Surrogate-model predictions for real and hypothetical materials (not first-principles results)

amorphous Al34Y31Si24Ti11 oxide | ML-r2SCAN meta-GGA (remark: a learned potential made the glass) | ΔE_f: -3.31 eV atom⁻¹
SrHf0.25Ge0.75O3/YInO3 interface, strained to AgNb0.75Sb0.25O3 (001) | an ML model of a dielectric-dependent hybrid + SOC (remark: this method failed a lab check) | conduction band offset ΔE_c (positive if lower in SrHf0.25Ge0.75O3): 0.60 eV
rhombohedral TlErO2 in R-3m, rhombohedral | ML-r2SCAN+rVV10 | K_0: 105 GPa
tetragonal BeSiN2 in I-42d, tetragonal | ML-G0W0 with spin-orbit coupling | estimated band gap: 5.72 eV
Sc4C3 in R-3m, (10-11) surface | ML-r2SCAN meta-GGA | surface energy γ: 1.67 J/m²
a-Hf17.5Ti14.1Al2O66.3 | ML-r2SCAN with HSE06's shift (remark: a learned potential made the glass; this method failed a lab check) | estimated Tauc optical gap: 4.23 eV
orthorhombic Y14Mg9V7MoO47 in Iba2, orthorhombic | ML-r2SCAN+U and HSE06 | high-frequency relative permittivity: 4.14
AgMgGaSe3 in Cc, (010) surface | ML-r2SCAN+rVV10 | E_vac − E_VBM: 5.96 eV